a-B-Si-Hf-O-N (cation ratio B:Si:Hf = 44:41:15, N/(N+O) = 0.23) | ML-r2SCAN+rVV10 (remark: a learned potential made the glass) | density: 3.3 g/cm3
ordered Ba0.5Sr0.5NiO3 [#187], (10-11) facet, from the bulk band edges | ML-r²SCAN | E_vac − E_VBM: 5.0 eV